Note: every value here is a machine-learned estimate of the named method's result; none was calculated or measured. Some random noise has been added.

The segregation energy (minimum dopant energy over interface sites minus its energy within the semiconductor) obtained with ML-estimated r2SCAN for an extra Co atom between lattice sites at the GdSi (FeB type)/Ge(001) interface (remark: an idealized interface) is -3.6 eV.
For the Zr interstitial next to Si on the Se sublattice in ZnSe (F-43m) (remark: all defects neutral), the defect-pair binding energy at the ML-estimated HSE06 level of theory is 3.84 eV.
The predicted binding energy (drop in energy from two distant neutral defects to one neutral pair) for S occupying one Si site in the first coordination shell of one S atom in place of a host Ge atom in SiGe, ordered as zinc blende (the real alloy is random), using ML-estimated HSE06, is about 2.1 eV.
Applied to a complex of an extra Hf atom between lattice sites and an interstitial vanadium atom at nearest-neighbour separation in silicon, ML-estimated HSE06 gives the pair binding energy (neutral charge states, negative if unbound) as 1.36 eV.
As for the vacancy-dopant cluster PBe3V in germanium, the total complex binding energy (summed formation energies of the neutral constituents minus that of the neutral cluster) with ML-estimated HSE06 comes out at 3.3 eV.
In this work, the binding energy (neutral pair relative to its separate neutral parts, positive if bound) for the Ti interstitial next to an extra Mo atom between lattice sites in SiC (F-43m) at the ML-estimated HSE06 level is about 2.8 eV.
The short answer is that the ML-estimated r2SCAN solute segregation energy (energy with the dopant at its preferred interface site less that with it in the semiconductor) for substitutional N on the Ge site at the buried interface of NbSi2-covered Ge(110) (remark: an idealized interface) is -2.3 eV.
For the defect in Si made by adding O at an interstitial site to a vacancy with two Sb on neighbouring lattice sites, the ML-estimated HSE06 interstitial binding energy (relative to the existing neutral cluster and a distant neutral interstitial, positive if bound) is 2.6 eV.
Estimated interstitial-to-cluster binding energy for Au at an interstitial site attached to the SeV cluster in silicon (remark: all defects neutral) (ML-estimated HSE06): 4.9 eV.
For the pair binding energy of the first-neighbour pair formed by a single O interstitial and the Pt-on-Ge substitution in SiGe (F-43m) (remark: all defects neutral), ML-estimated HSE06 yields about 0.39 eV.
The value we adopt for the ML-estimated r2SCAN segregation energy per dopant atom of Pd at an interstitial site at the Pb (fcc)/SiGe(001) interface (remark: an idealized interface) is -1.2 eV.
